# A fitted model's guesses for known or invented materials

formula & symmetry & theory & result \\
\hline
Cu8 Ge1 Pt4 Sn3 & P1, #1 & ML-r2SCAN & plasma frequency 4.77 eV \\
Co1 Sc2 Si2 & C2/m, #12 & ML-r2SCAN & formation energy -0.81 eV/atom \\
Bi6 O18 Sn1 Sr7 & R-3, #148 & ML-r2SCAN & electronic permittivity by r2SCAN 4.26 \\
Ga2 Pd1 Tc1 & Fm-3m, #225 & ML-r2SCAN & plasma frequency 5.35 eV \\